{"compound": "monoclinic Au3 Li1 O6 Zr2", "space_group": "C2/m, no. 12", "method": "ML-r2SCAN", "electronic contribution to the dielectric constant from r2SCAN": 6.27}
{"compound": "Rb3Hg2Cl2F5", "space_group": "I4/mmm", "method": "ML-r2SCAN", "hole effective mass mh* [m_0]": 1.97}
{"compound": "amorphous Se-Ge-S (37 at.% Ge and 18 at.% S, balance Se)", "method": "ML-r2SCAN+rVV10", "remark": "a learned potential made the glass", "mass density [g/cm^3]": 3.95}
{"compound": "Zr(0001)/monolayer InSe contact", "method": "ML-r2SCAN+rVV10 with HSE06 band edges", "remark": "this method failed a lab check", "electron Schottky barrier [eV]": 0.98}